Estimated by a model fitted to DFT

| crystal | functional | remark | result |
|---|---|---|---|
| tetragonal NbPd3 (101) on a hexagonal AuSn (10-10) substrate | ML-r2SCAN+rVV10 | - | work of separation (WoS) 3.1 J m-2 |
| tetragonal Ca4As2O (101) on an orthorhombic GeS (100) substrate | ML-r2SCAN+rVV10 | - | work of separation (WoS) 0.86 J m-2 |
| α-Ti3AlC2 (0001) on a tetragonal MoSi2 (101) substrate | ML-r2SCAN+rVV10 | - | work of separation (WoS) 4.23 J m-2 |
| tetragonal Mo2B (211) on a cubic ZrC (100) substrate | ML-r2SCAN+rVV10 | - | work of separation (WoS) 3.31 J m-2 |
| fluorite-type HgF2 (110) on an orthorhombic MoO3 (100) substrate | ML-r2SCAN+rVV10 | - | work of separation (WoS) 0.2 J m-2 |
| Pm-3m BaNbO3(110) on I-4 ZnGa2Te4(100) | ML-r2SCAN+rVV10 | this method failed a lab check: work of separation | work of separation (WoS) 0.87 J m-2 |
| tetragonal InGaSb2 (100) [zincblende (110)] on a cubic GaSb (110) substrate | ML-r2SCAN+rVV10 | - | work of separation (WoS) 1.3 J m-2 |
| B27-TiB (101) on a hexagonal MoS2 (0001) substrate | ML-r2SCAN+rVV10 | this method failed a lab check: work of separation | work of separation (WoS) 2.19 J m-2 |
| monoclinic Hf2Te (001) on a ZrSi2-type HfGe2 (010) substrate | ML-r2SCAN+rVV10 | - | work of separation (WoS) 1.76 J m-2 |
| hexagonal Nb3S4 (10-10) on a tetragonal Pb2ZrTiO6 (100) [perovskite (110)] substrate | ML-r2SCAN+rVV10 | this method failed a lab check: work of separation | work of separation (WoS) 1.54 J m-2 |
| tetragonal Ni3P (100) on a tetragonal SrGa4 (103) substrate | ML-r2SCAN+rVV10 | - | work of separation (WoS) 2.41 J m-2 |
| rhombohedral NaHoS2 (0001) on a tetragonal Bi2OS2 (001) substrate | ML-r2SCAN+rVV10 | - | work of separation (WoS) 0.32 J m-2 |
| TiN (001) on a TiSi-terminated Ti5Si3 (10−11) substrate | ML-r2SCAN+rVV10 | this method has passed no lab check, and failed one on pairs that react | interfacial cleavage energy 1.85 J m-2 |
| hexagonal MoC (10-11) on a hexagonal Ta5N6 (10-10) substrate | ML-r2SCAN+rVV10 | - | work of separation (WoS) 4.01 J m-2 |
| tetragonal WSi2 (001) on a hexagonal ZnO (0001)B substrate | ML-r2SCAN+rVV10 | this method failed a lab check: work of separation | work of separation (WoS) 2.51 J m-2 |
| hexagonal WN (10-10) on a foordite SnNb2O6 (100) substrate | ML-r2SCAN+rVV10 | this method failed a lab check: work of separation | work of separation (WoS) 0.34 J m-2 |
| cubic YPd3 (100) on a tetragonal Ba2Nb5O9 (001) substrate | ML-r2SCAN+rVV10 | - | work of separation (WoS) 2.5 J m-2 |
| tetragonal TiSb2 (112) on a C15 NdMg2 (111) substrate | ML-r2SCAN+rVV10 | - | work of separation (WoS) 2.17 J m-2 |
| tetragonal Sn (100) on an orthorhombic Ca2SnO4 (111) substrate | ML-r2SCAN+rVV10 | this method failed a lab check: work of separation | work of separation (WoS) 0.83 J m-2 |
| Ca (001) on a MoB2 (01−12) substrate | ML-r2SCAN+rVV10 | this method has passed no lab check, and failed one on pairs that react | interfacial cleavage energy 2.44 J m-2 |
| Pnma Cr3C2(001) on P21/c MoO2(010) | ML-r2SCAN+rVV10 | - | work of separation (WoS) 2.94 J m-2 |
| Ti (0001) on a HfSi2 (101) substrate | ML-r2SCAN+rVV10 | this method has passed no lab check, and failed one on pairs that react | interfacial cleavage energy 4.34 J m-2 |
| orthorhombic ZrSi (010) on a C49 ZrSi2 (001) substrate | ML-r2SCAN+rVV10 | - | work of separation (WoS) 2.53 J m-2 |
| tetragonal Sn (100) on a cubic Li2AgSb (110) substrate | ML-r2SCAN+rVV10 | this method failed a lab check: work of separation | work of separation (WoS) 0.82 J m-2 |